Q: What does ML-r2SCAN+rVV10 with HSE06 band edges give for a VTc(110)/trigonal GeO<sub>2</sub>(10-11) Schottky contact (remark: this method failed a lab check)?
A: The Φ<sub>Bn</sub> is 0.49 eV.

Q: What does ML-r2SCAN+rVV10 with HSE06 band edges give for ZrSe<sub>2</sub> monolayer contacted by Ir(100) (remark: this method failed a lab check)?
A: The Φ<sub>Bn</sub> is 0.50 eV.

Task: estimate the ML model of a dielectric-dependent hybrid+SOC result for the CaSn<sub>0.5</sub>Ti<sub>0.5</sub>O<sub>3</sub>/Na<sub>0.5</sub>Ag<sub>0.5</sub>TaO<sub>3</sub> interface, coherently strained to (001)-oriented AgNbO<sub>3</sub> (remark: this method failed a lab check).
Answer: barrier height for holes going from CaSn<sub>0.5</sub>Ti<sub>0.5</sub>O<sub>3</sub> to Na<sub>0.5</sub>Ag<sub>0.5</sub>TaO<sub>3</sub> -0.87 eV

Task: estimate the ML-hybrid DFT (HSE06) result for MnNaKCl<sub>6</sub> (C2, monoclinic).
Answer: estimated band gap E<sub>g</sub> 2.05 eV

Task: estimate the ML-r2SCAN with HSE06 band edges result for the SiGe(110)–YRh<sub>5</sub> interface (remark: this method failed a lab check).
Answer: Φ<sub>Bn</sub> 0.75 eV

Q: What does ML-r2SCAN+rVV10 give for NiVO<sub>3</sub> (Pnma, orthorhombic)?
A: The G is 101 GPa.

Q: What does ML-r2SCAN0 give for Na<sub>2</sub>Sr<sub>4</sub>O<sub>10</sub> (C2/c, monoclinic)?
A: The estimated band gap E<sub>g</sub> is 5.94 eV.

Task: estimate the ML-r2SCAN and r2SCAN+rVV10 result for C<sub>5</sub>H<sub>9</sub>N<sub>2</sub>O<sub>8</sub>Bi (P-1, triclinic).
Answer: static dielectric constant κ 7.0

Task: estimate the ML-r2SCAN+rVV10 with HSE06 band edges result for bixbyite-structured In<sub>2</sub>O<sub>3</sub>(110) with an Ir(001) overlayer.
Answer: Φ<sub>Bn</sub> -0.03 eV

Task: estimate the ML-DFT (r2SCAN) result for the (0001) CuGeAsS surface (R3m, rhombohedral).
Answer: work function Φ 4.36 eV

Q: What does ML-r2SCAN and r2SCAN+rVV10 give for CsLaSe2 (I422)?
A: The static dielectric constant κ is 11.6.

Q: What does ML-DFT (r2SCAN) give for the (010) Na<sub>2</sub>NHSO<sub>3</sub> surface (Pccn, orthorhombic)?
A: The ionization potential (IP) is 5.80 eV.